Estimates for ideal, clean interfaces

Q: What does ML-r²SCAN+rVV10 give for tetragonal WB (001) on rhombohedral Ba2PCl (10-14) (remark: this method failed a lab check: work of separation)?
A: The work of separation W_sep is 1.4 J m⁻².

Task: estimate the ML-r²SCAN+rVV10 result for rhombohedral Y2C (0001) on orthorhombic BaPdS2 (110) (remark: this method failed a lab check: work of separation).
Answer: work of separation W_sep 2.9 J m⁻²